Surrogate-model predictions

ZrO2 (P42/nmc), Pd interstitial [+1], tetragonal by ML-estimated HSE06 → migration barrier 1.69 eV
HfO2, N(i)^+3, monoclinic by ML-estimated HSE06 → long-range migration barrier 1.9 eV
wurtzite GaN, nearest-neighbor pair of B at a Ga site and As replacing a Ga atom by ML-predicted HSE06 → binding energy for all-neutral constituents 0.49 eV
Si3N4 (P63/m), Zr on interstitial sites in charge state 0, β-phase by ML-predicted r2SCAN → activation energy for migration 0.65 eV
germanium, Se_Ge–V_Ge complex carrying total charge +2 by estimated r2SCAN → diffusion barrier 1.47 eV
α-Al2O3 (R-3c), P replacing an Al atom next to a Zr_Al substitution by ML-predicted HSE06 → Fermi-level-dependent binding energy at the valence band's top -0.55 eV
HfZrO4 (Pc), N substituting for O next to Zr in place of one O atom, an ordered alloy by ML-predicted HSE06 → charge-conserving binding energy for N_O(-1) + Zr_O(+6) → N_O–Zr_O(+5) 2.23 eV
c-In2O3, Fe_i defect paired with substitutional Ag on the In site at nearest-neighbour distance by estimated HSE06 → binding energy (Fermi level at mid-gap) 2.66 eV
ZnS, Ta_int in charge state +2, zinc-blende by ML-predicted HSE06 → rate-limiting migration barrier 1.27 eV
diamond cubic Si (Fd-3m), Au_Si-O_Si pair by ML-HSE06 (remark: shallow levels aren't counted) → thermodynamic 0/-1 level above the valence band 0.79 eV
InGaZnO4 (P2/m), Li substituting for In beside a Fe_Ga substitution, an ordered alloy by ML-HSE06 → energy released by the reaction Fe_Ga(0) + Li_In(-2) → Fe_Ga–Li_In(-2) 0.05 eV
SiC (F-43m), 0 state of the interstitial Zr atom, 3C by ML-predicted HSE06 → migration barrier 1.88 eV
rutile GeO2 (P42/mnm), Li on the Ge sublattice with Sb at a site normally held by Ge as its nearest neighbour by ML-predicted HSE06 → binding energy (positive if they attract) (Li_Ge(-1) + Sb_Ge(+1) → Li_Ge–Sb_Ge(0)) 0.77 eV
cubic diamond (C), complex of Cr on the C site and a Li atom at an interstitial site by surrogate HSE06 (remark: shallow levels aren't counted) → +1/0 ionization level above the VBM 3.39 eV
wurtzite AlN, nearest-neighbor pair of a N_i interstitial and niobium replacing an aluminum atom by ML-estimated HSE06 (remark: shallow levels aren't counted) → transition level for +1/0 relative to the VBM 3.71 eV
InGaAs2 (P-4m2), interstitial Pt diffusion, ordered zinc-blende, charge +2 by surrogate r2SCAN → migration barrier 0.75 eV